# A fitted model's guesses for possibly hypothetical materials (not calculations)

We ran ML-r2SCAN on MnCu5F12 (P-1, no. 2) and found that its effective mass of electrons is 5 mₑ.
When Bi15Mg32SbO72 (P3, no. 143) is calculated with ML-r2SCAN, the estimated energy gap is 1.9 eV.
When the β-AlxIn1−xGaO3 (x = 0.75)–β-AlGaO3 heterointerface on a (001) β-In0.25Ga1.75O3 substrate is calculated with an ML model of a dielectric-dependent hybrid+SOC (remark: this method failed a lab check), the conduction band lineup (β-AlGaO3 measured from β-Al0.75In0.25GaO3) is 0.4 eV.
We ran ML-HSE06 with spin-orbit coupling where it matters, over all directions on Sc2Ge2SeS4 (P-3m1, no. 164) and found that its effective mass of electrons is 0.5 mₑ.